# Neural-network predictions

## Cu(111) on MgSiN2(100) (β-NaFeO2 structure)
ML-r2SCAN+rVV10 with HSE06 band edges results
n-SBH: 3.30 eV